Output of a DFT surrogate for possibly hypothetical materials (not simulated directly):

Ag7 S2 Se2 in Cm, monoclinic, Se–Ag exchange defect, charge: 0 by ML-r2SCAN => energy to exchange two nearby atoms 1.46 eV
Ge1 Te4 Tm2 in Fd3̄m, cubic, Tm–Ge exchange defect, charge: 0 by ML-r2SCAN+rVV10 => energy to exchange two nearby atoms 0.60 eV
As1 Au1 Fe1 in Cm, monoclinic, Au–Fe exchange defect, charge: 0 by ML-r2SCAN => energy to exchange two nearby atoms 0.59 eV
Cl16 Hg3 Tl10 in I4/m, tetragonal, Hg–Tl exchange defect, charge: 0 by ML-r2SCAN+rVV10 => energy to exchange two nearby atoms 1.34 eV
Mg8 Pd5 Rh1 in Pmm2, orthorhombic, Pd–Rh exchange defect, charge: 0 by ML-r2SCAN => energy to exchange two nearby atoms -0.08 eV
EuLaPd4Al2 in P-6m2, Eu and La on each other's sites, charge: 0 by ML-r2SCAN => energy to exchange two nearby atoms 0.31 eV
Cu3 Ni1 in Cmcm, orthorhombic, Ni–Cu exchange defect, charge: 0 by ML-r2SCAN => energy to exchange two nearby atoms 0.07 eV
Li4Y3InBC3N4 in R3m, B and Li on each other's sites, charge: 0 by ML-r2SCAN => energy to exchange two nearby atoms 2.80 eV
Ca1 O4 Zn3 in P3m1, trigonal, Ca–Zn exchange defect, charge: 0 by ML-r2SCAN => energy to exchange two nearby atoms -0.33 eV
Mg4 N12 P6 S1 in I4̄3m, cubic, N–S exchange defect, charge: 0 by ML-r2SCAN => energy to exchange two nearby atoms 4.86 eV
Co6 Ga5 Mg1 in Cmmm, orthorhombic, Ga–Mg exchange defect, charge: 0 by ML-r2SCAN => energy to exchange two nearby atoms 0.10 eV
C1 Ga1 Ta1 V1 in P6₃mc, hexagonal, V–C exchange defect, charge: 0 by ML-r2SCAN => energy to exchange two nearby atoms 5.69 eV
L21 Fe₂VGa, Fe–V exchange defect, charge: 0 by ML-r2SCAN => energy to exchange two nearby atoms 0.67 eV
copper manganese tin sulfide in I4̄2m, tetragonal, Cu–Mn exchange defect, charge: 0 by ML-r2SCAN => energy to exchange two nearby atoms 0.21 eV
TaNi9Sb2 in P4/mmm, Ta and Ni on each other's sites, charge: 0 by ML-r2SCAN => energy to exchange two nearby atoms 1.50 eV
Nb3 O1 in Pm3̄n, cubic, O–Nb exchange defect, charge: 0 by ML-r2SCAN => energy to exchange two nearby atoms 4.88 eV
Pd3 Si1 in I4/mmm, tetragonal, Pd–Si exchange defect, charge: 0 by ML-r2SCAN => energy to exchange two nearby atoms 1.69 eV
Co16 Mn3 N7 Nd3 in F4̄3m, cubic, Mn–Co exchange defect, charge: 0 by ML-r2SCAN => energy to exchange two nearby atoms 0.34 eV
Ir4 Y1 Zn4 in P4₂/n, tetragonal, Zn–Ir exchange defect, charge: 0 by ML-r2SCAN => energy to exchange two nearby atoms 0.82 eV
B10 Hf7 N2 in P3̄m1, trigonal, Hf–B exchange defect, charge: 0 by ML-r2SCAN => energy to exchange two nearby atoms 8.18 eV
potassium pyrotellurite in P2₁/c, monoclinic, Te–K exchange defect, charge: 0 by ML-r2SCAN => energy to exchange two nearby atoms 2.02 eV
In2 Mg1 Pd4 Sb3 in P4̄m2, tetragonal, Mg–Pd exchange defect, charge: 0 by ML-r2SCAN => energy to exchange two nearby atoms 0.80 eV
SrMg4Zn4Ni3F24 in P-31c, Mg and Zn on each other's sites, charge: 0 by ML-r2SCAN+U => energy to exchange two nearby atoms -0.19 eV
Mg1 Th1 Zn1 in P4mm, tetragonal, Mg–Zn exchange defect, charge: 0 by ML-r2SCAN => energy to exchange two nearby atoms 0.26 eV
Hg2 Pm1 Te1 in Cmcm, orthorhombic, Pm–Te exchange defect, charge: 0 by ML-r2SCAN+rVV10 => energy to exchange two nearby atoms 2.93 eV
Cu1 La1 S3 Sr1 in Cmcm, orthorhombic, Sr–La exchange defect, charge: 0 by ML-r2SCAN+rVV10 => energy to exchange two nearby atoms 0.79 eV
B2 Pd1 Rh4 in Ima2, orthorhombic, Pd–Rh exchange defect, charge: 0 by ML-r2SCAN => energy to exchange two nearby atoms 0.20 eV
Cu1 Ir1 Sc1 Ti1 in F4̄3m, cubic, Cu–Ir exchange defect, charge: 0 by ML-r2SCAN => energy to exchange two nearby atoms 0.09 eV
Fe2 O2 S3 Sr2 in C2/m, monoclinic, Fe–Sr exchange defect, charge: 0 by ML-r2SCAN => energy to exchange two nearby atoms 3.49 eV
Bi1 K3 O4 in P2/c, monoclinic, Bi–K exchange defect, charge: 0 by ML-r2SCAN+U => energy to exchange two nearby atoms 1.83 eV
C2 Co1 Y1 in Cc, monoclinic, Co–Y exchange defect, charge: 0 by ML-r2SCAN => energy to exchange two nearby atoms 7.32 eV
Co6AlGe in P4/mmm, Al and Co on each other's sites, charge: 0 by ML-r2SCAN => energy to exchange two nearby atoms 0.15 eV